Calculated results with some random noise added

C on the O site paired with C on the O site in α-Al2O3 was studied in approximate HSE06 (remark: a level of C_O–C_O may be missing), where its binding energy (positive if they attract) (C_O(-1) + C_O(-1) → C_O–C_O(-2)) equals 0.53 eV.

Zn on Ga's site next to a vacancy of Ga in zinc-blende GaP (F-43m) was studied in approximate HSE06 (remark: Zn_Ga–v_Ga(-1) can rearrange into a lower defect; the host may rearrange around Zn_Ga–v_Ga(-1); the host may rearrange around Zn_Ga–v_Ga(-2); Zn_Ga–v_Ga can rearrange into a lower defect), where its transition level above valence band (-1/-2) equals 1.18 eV.

Within approximate HSE06, a complex of the P_C substitutional defect and an extra C atom between lattice sites at nearest-neighbour separation in 4H-SiC (P63mc) (remark: P_C–C_i(+3) has rearranged away from the named sites) is found to have a binding energy (positive if they attract) (P_C(+1) + C_i(+2) → P_C–C_i(+3)) of -0.71 eV.

Zr on interstitial sites in charge state +1 in SiGe, ordered as zinc blende (the real alloy is random) (unpaired electrons: 3) was studied in approximate HSE06 (remark: If the spin changes on the way, to 1 unpaired electrons, the barrier in r2SCAN could be as low as 1.99 eV; If the spin changes on the way, to 1 unpaired electrons, the barrier in HSE06 could be as low as 2.05 eV), where its migration barrier (in all three dimensions) equals 2.58 eV.

N(O) diffusing via V(O) [+1] in SnO (P4/nmm) (tetragonal) was studied in approximate r2SCAN, where its long-range migration barrier (within the (0 0 1) plane) equals 1.34 eV.

Si occupying one C site directly beside one Sn atom in place of a host C atom in diamond was studied in approximate HSE06, where its E_B (neutral) equals -3.22 eV.

Within approximate r2SCAN, Br(i)^+1 in AlAs (F-43m) (zinc-blende) is found to have an energy barrier for diffusion (excluding formation) (in all three dimensions) of 0.92 eV.

Within approximate HSE06, F on O's site next to Y on Hf's site in polar orthorhombic HfO2 is found to have a binding energy (Fermi level at the conduction band's bottom) of 0.23 eV.

Within approximate HSE06, Se at a site normally held by S as a nearest neighbour of H at an interstitial site in bulk 2H-MoS2 is found to have a binding energy of the +1 complex of 0.38 eV.

Within approximate HSE06, Al at a site normally held by Si next to Se substituting for Si in diamond cubic Si (remark: at or just beyond a band edge in HSE06) is found to have a E(0/-1) − E_VBM of 1.41 eV.

W migration by the interstitial mechanism in La2O3 (P-3m1) (hexagonal, charge +6) was studied in approximate r2SCAN, where its migration barrier (within the (0 0 1) plane) equals 1.62 eV.

As on Si's site next to C on O's site in α-quartz SiO2 was studied in approximate HSE06 (remark: As_Si–C_O can rearrange into a lower defect), where its binding energy (positive if they attract) (As_Si(-1) + C_O(0) → As_Si–C_O(-1)) equals 2.58 eV.

Cu_Pt–V_Pt pair in fcc Pt was studied in approximate r2SCAN, where its activation energy for migration (in all three dimensions) equals 1.23 eV.

Within approximate r2SCAN, S atom at an interstitial site carrying total charge +2 in ZrO2 (P21/c) (monoclinic) is found to have a migration energy (within the (1 0 0) plane) of 2.84 eV.

Ge on Al's site next to interstitial N in wurtzite AlN was studied in approximate HSE06 (remark: the host may rearrange around Ge_Al–N_i(-4); Ge_Al–N_i(-4) may not be converged), where its equilibrium binding energy at the conduction band's bottom equals 0.44 eV.

Within approximate HSE06, a vacancy left by a missing Cu atom in the first coordination shell of Mg on the Cu sublattice in Cu2O (Pn-3m) (remark: the host may rearrange around v_Cu(0)) is found to have a binding energy at E_F = the valence band's top of 1.86 eV.

Si replacing a Ga atom next to a missing As atom in zinc-blende GaAs was studied in approximate HSE06 (remark: Si_Ga–v_As(-1) can rearrange into a lower defect; Si_Ga–v_As can rearrange into a lower defect; v_As can rearrange into a lower defect), where its energy gain upon Si_Ga(+1) + v_As(-1) + e⁻ → Si_Ga–v_As(-1) equals 0.95 eV.

The +2 state of Ta atom at an interstitial site in ZrSiO4 (zircon-type, unpaired electrons: 1) was studied in approximate r2SCAN, where its energy barrier for diffusion (excluding formation) (along [0 0 1]) equals 0.04 eV.

Within approximate HSE06, a Te vacancy next to a vacancy on the Zn site in cubic ZnTe is found to have an energy of the 0/-2 transition above the valence band top of 1.41 eV.

Al on Si's site next to O on N's site in β-Si3N4 (P63/m) was studied in approximate HSE06 (remark: the host may rearrange around Al_Si–O_N(-2)), where its position of the 0/-2 level above the VBM equals 4.78 eV.

Within approximate HSE06, scandium substituting for gallium paired with a vacant nitrogen site in wurtzite GaN is found to have a binding energy (positive if they attract) (Sc_Ga(0) + v_N(+3) → Sc_Ga–v_N(+3)) of -0.47 eV.

Within approximate HSE06, the Y-on-Hf substitution directly beside a single Y atom replacing Hf in hafnon, HfSiO4 is found to have a transition level for 0/-1 relative to the VBM of 0.5 eV.

Within approximate r2SCAN, vacancy-mediated Si diffusion in BAs (F-43m) (zinc-blende, on B's site, paired with a vacancy of B, charge -2) is found to have a diffusion barrier (in all three dimensions) of 3.47 eV.

F occupying one O site in the first coordination shell of a single N atom replacing O in Hf0.5Zr0.5O2 in hafnia's polar orthorhombic form, with Hf and Zr in alternate (001) planes was studied in approximate HSE06 (remark: the host may rearrange around F_O–N_O(+6); F_O–N_O(+6) may not be converged; the host may rearrange around N_O(+7); N_O(+7) may not be converged), where its binding energy (positive if they attract) (Fermi level at the host's own trapped hole's level) equals -0.76 eV.